According to ML-r2SCAN+rVV10 with HSE06 band edges, LaVO4(001) with a Nb2Se(001) overlayer (remark: this method failed a lab check) has an electron barrier height of 0.68 eV.
According to ML-r2SCAN, tetragonal Tm5Si2Te [#140] has a shear modulus of elasticity of 42.0 GPa.
According to ML-r2SCAN+rVV10, the (130) surface of Ti2FeSi2 [C2/m] has a surface formation energy of 2.35 J/m2.
According to ML-r2SCAN, the (20-1) face of monoclinic NiAs2Se4 [#12] has an ionization potential (IP) of 5.03 eV.
According to ML-r2SCAN, amorphous Sb98Y2 oxynitride with 8% N (remark: a learned potential made the glass) has a predicted band gap including tail states of 2.18 eV.
At the ML-r2SCAN, quasi-harmonic to first order level, orthorhombic Co8Si4PtAu3 [#35] shows a mean linear thermal expansion coefficient at 300 K from r2SCAN of 12.7 10⁻⁶/K.
At the ML-r2SCAN+rVV10 level, the (100) surface of In2Te3 [P2/m] shows a surface formation energy of 0.19 J/m2.
According to ML-r2SCAN, KPtF6 [C2/c] has a hole mass of 14.7 mₑ.
At the ML-r2SCAN+rVV10 level, the TiTe5 homobilayer (remark: this method failed a lab check) shows an ideal work of separation of 0.291 J/m2.
At the ML-r2SCAN level, amorphous SiO2/HfO2 with an oxide layer of 75% Sm and 25% Bi (remark: a learned potential made the glass; this method failed a lab check; the HfO2 is largely crystalline) shows a threshold voltage shift ΔVth of -0.601 V.
According to ML-r2SCAN+rVV10, orthorhombic AgCs5O2Br2 [#65] has an electron effective mass m* of 0.62 mₑ.
At the ML-r2SCAN+D3 level, amorphous As13Si14Te60S13 (remark: a learned potential made the glass) shows a ΔEf of -0.04 eV atom⁻¹.